Machine-learning estimates, not calculations

Calculations on V3Sb(110) on a cubic CdS(110) substrate with ML-estimated r2SCAN+rVV10 (remark: this method failed a lab check: work of separation) yield a work of separation of 2.84 J/m².